Sn2Ni3Y [P-62m], (11-21) facet / ML-DFT-r2SCAN / workfunction: 4.2 eV
Fe3Ca on amorphous Al2O3 / ML-DFT-r2SCAN (remark: a learned potential made the glass) / unrelaxed work of separation: 2.2 J m⁻²
S67La18In8Sb7 glass / ML-r2SCAN with HSE06's shift (remark: a learned potential made the glass; this method failed a lab check) / estimated optical band gap Eg from the Tauc plot: 2.2 eV
Rb2Si3In [Pmma] / ML-r2SCAN, from the Fermi surface / average plasma frequency ωp: 2.2 eV
TlErP2Se6 [P21] / ML-r2SCAN+rVV10 / incompressibility: 29 GPa
AlGaCdSiAs4 [P2221] / ML-DFT-r2SCAN / total (electronic + ionic) dielectric constant: 13
Sb(0001) on MoB2(10−14) (rhombohedral MoB2 structure) / ML-r2SCAN+rVV10 (remark: this method failed a lab check) / work of interfacial separation per unit area: 1.2 J m⁻²
Ga5As3Se3 [Pmm2], Se on the Ga site (SeGa) / ML-DD-RSH-CAM (remark: further charges may be stable) / (1+/0) level relative to the valence band maximum: 0.4 eV
B3AsSe2 [R3m], In atom occupying an As lattice site (InAs), at the chemical potential limit most favorable to the defect / ML-r2SCAN+rVV10 with HSE06 band edges (remark: further charges may be stable) / ΔHf (EF = E_VBM + Eg/2): 2.2 eV
aluminium arsenide [P43], H interstitial (H_i) / an ML model of the study of a defect (r2SCAN, against HSE06's band edges) (remark: further charges may be stable) / defect formation energy for a midgap Fermi level, minimized over the allowed atomic chemical potentials: 1.8 eV
Ti4Hf2Sc [Cm] / ML-DFT-r2SCAN / incompressibility: 96 GPa
interface of Al0.8125Ga0.1875As0.9375P0.0625 with In0.25Al0.75As0.75Sb0.25 on InP(001) / ML-HSE06 with spin–orbit coupling (remark: this method failed a lab check) / valence band discontinuity ΔEv (positive if higher in the first layer): -0.2 eV